## trigonal BaCd2As2 in P-3m1, at T = 300 K
ML-r2SCAN results
isotopically pure lattice thermal conductivity: 3.3 W/(m K)

## triclinic Al11O15H in P1, at T = 300 K
ML-r2SCAN results
isotopically pure lattice thermal conductivity: 20.8 W/(m K)

## rhombohedral Ba2Ca3Cu2O9 in R-3, at T = 300 K
ML-r2SCAN+U results
isotopically pure lattice thermal conductivity: 2.66 W/(m K)

## monoclinic AgCrO3F in C2/m, at T = 300 K
ML-r2SCAN results
isotopically pure lattice thermal conductivity: 0.81 W/(m K)

## trigonal CaMg5P4 in P-3m1, temperature: 300
ML-r2SCAN results
mean lattice thermal conductivity with one isotope of each element at 300 K by the Boltzmann equation in r2SCAN: 2.90 W/(m K)

## rhombohedral Sr3SeO6 in R-3, at T = 300 K
ML-r2SCAN results
isotopically pure lattice thermal conductivity: 5.4 W/(m K)

## tetragonal Cu2MnSiSe4 in I-42m, at T = 300 K
ML-r2SCAN+rVV10 results
isotopically pure lattice thermal conductivity: 4.2 W/(m K)

## monoclinic AlCd6In2Ag3Se6S6 in Cm
ML-r2SCAN+rVV10 results
mean lattice thermal conductivity with one isotope of each element at 300 K by the Boltzmann equation in r2SCAN: 0.67 W/(m K)

## tetragonal Li2Zn4O5 in I-4, temperature: 300
ML-r2SCAN results
mean lattice thermal conductivity with one isotope of each element at 300 K by the Boltzmann equation in r2SCAN: 16.9 W/(m K)

## tetragonal ZnIn2SiP4 in I-42m
ML-r2SCAN+rVV10 results
mean lattice thermal conductivity with one isotope of each element at 300 K by the Boltzmann equation in r2SCAN: 25.8 W/(m K)

## Cu2CdCO3S in Cm, at 300 K
ML-r2SCAN results
isotopically pure lattice thermal conductivity: 1.30 W/(m K)

## cubic Mn3PI4 in P-43m, at T = 300 K
ML-r2SCAN+rVV10 results
isotopically pure lattice thermal conductivity: 1.00 W/(m K)

## monoclinic Ca3P3N7 in P2/c, at T = 300 K
ML-r2SCAN results
isotopically pure lattice thermal conductivity: 2.43 W/(m K)

## orthorhombic BeSb2 in Pna21, temperature: 300
ML-r2SCAN results
mean lattice thermal conductivity with one isotope of each element at 300 K by the Boltzmann equation in r2SCAN: 20.7 W/(m K)

## tetragonal Si3As4 in I-42m, temperature: 300
ML-r2SCAN results
mean lattice thermal conductivity with one isotope of each element at 300 K by the Boltzmann equation in r2SCAN: 21.4 W/(m K)

## TiBi2S2O3 in Pcca
ML-r2SCAN results
mean lattice thermal conductivity with one isotope of each element at 300 K by the Boltzmann equation in r2SCAN: 1.91 W/(m K)

## monoclinic La2NiTiO6 in P21/c, at T = 300 K
ML-r2SCAN+U results
isotopically pure lattice thermal conductivity: 4.3 W/(m K)

## rhombohedral Ac2ZrP2N6 in R-3m, at T = 300 K
ML-r2SCAN results
isotopically pure lattice thermal conductivity: 4.6 W/(m K)

## TiSn4Se10 in P42/mnm, temperature: 300
ML-r2SCAN results
mean lattice thermal conductivity with one isotope of each element at 300 K by the Boltzmann equation in r2SCAN: 2.66 W/(m K)

## orthorhombic Ba2MgZrS5 in Cmc21
ML-r2SCAN results
mean lattice thermal conductivity with one isotope of each element at 300 K by the Boltzmann equation in r2SCAN: 1.54 W/(m K)

## orthorhombic Ag2FeGeSe4 in Pmn21, at T = 300 K
ML-r2SCAN results
isotopically pure lattice thermal conductivity: 0.82 W/(m K)

## tetragonal Zr9AlN13 in P42/mnm, at T = 300 K
ML-r2SCAN results
isotopically pure lattice thermal conductivity: 5.7 W/(m K)

## monoclinic Pr2O3 in P21/c
ML-r2SCAN+rVV10 results
mean lattice thermal conductivity with one isotope of each element at 300 K by the Boltzmann equation in r2SCAN: 3.2 W/(m K)

## Sr2Al4CoSe9 in P-1, at 300 K
ML-r2SCAN+rVV10 results
isotopically pure lattice thermal conductivity: 0.93 W/(m K)